Estimates from a network trained on simulations (not first-principles results):

compound & symmetry & method & estimated direct band gap with SOC [eV] \\
\hline
KSr2Cl5 & P21/c & ML-r2SCAN+rVV10 & 5.92 \\
K2LiPaSe4 & P2/m & ML-DFT-HSE06 & 2.15 \\
Ra2SrSnTe4 & P2/m & ML-DFT-HSE06 & 2.12 \\
Na2CaZr3SnBr6Cl6 & P1 & ML-r2SCAN+rVV10 & 1.44 \\
BiSe2 & C2/m & ML-DFT-HSE06 & 0.82 \\
Sr4SnSe2S3 & R-3m & ML-DFT-HSE06 & 2.50 \\
Fr8HfMo6O24 & C2/c & ML-DFT-r2SCAN & 4.41 \\
AuNb(PO4)2 & C2/m & ML-DFT-HSE06 & 2.54 \\
Cs8CaMgAl2Sb6 & P63/mcm & ML-r2SCAN+rVV10 & 1.13 \\
Fr2RbSbF6 & Fm-3m & ML-DFT-HSE06 & 5.27 \\
Ag4(SeO4)Te & P213 & ML-DFT-r2SCAN & 0.90 \\
NaLiLa2ZrO6 & C2/m & ML-DFT-HSE06 & 5.47 \\
KSeO3F & Pnma & ML-DFT-HSE06 & 5.72 \\
C6MoO6(BO3)2 & P21/c & ML-r2SCAN+rVV10 & 2.12 \\
InSn2SbO5 & I-42m & ML-r2SCAN+rVV10 & 1.54 \\
PbHfS3 & P4/mbm & ML-DFT-HSE06 & 1.59 \\